Surrogate-model predictions

ML-HSE06 predicts that interstitial Cr next to interstitial N in wurtzite AlN (space group P63mc) has a complex binding energy for neutral defects (positive if bound) of 3.2 eV.